Estimated by a model fitted to DFT

According to ML-predicted r²SCAN+rVV10, WN (10-12) on BiF<sub>3</sub> (100) (remark: this method failed a lab check: work of separation) has a work of separation of 1.97 J/m².

At the ML-predicted r²SCAN+rVV10 level, Au (110) on Na<sub>2</sub>O (111) (remark: this method failed a lab check: work of separation) shows a work of separation of 0.79 J/m².

According to ML-predicted r²SCAN+rVV10, Zr<sub>3</sub>Te (100) on CuScO<sub>2</sub> (11-20) (remark: this method failed a lab check: work of separation) has a work of separation of 1.84 J/m².

According to ML-predicted r²SCAN+rVV10, Fm-3m ThP(100) on P63/mmc C(0001) has a work of separation of 0.39 J/m².

At the ML-predicted r²SCAN+rVV10 level, the tetragonal Cu2CdSnTe4(001)/rhombohedral LiCoO2(10-14) interface shows a work of separation of 0.46 J/m².

At the ML-predicted r²SCAN+rVV10 level, the Nb (110)–W-terminated WC (0001) interface (remark: this method has passed no lab check, and failed one on pairs that react) shows a work of separation of 5.16 J/m².

According to ML-predicted r²SCAN+rVV10, BaAg<sub>5</sub> (0001) on ZnFe<sub>2</sub>O<sub>4</sub> (111) (remark: this method failed a lab check: work of separation) has a work of separation of 1.8 J/m².

According to ML-predicted r²SCAN+rVV10, tetragonal PbTiO<sub>3</sub> (100) on CdBr<sub>2</sub> (0001) has a work of separation of 0.33 J/m².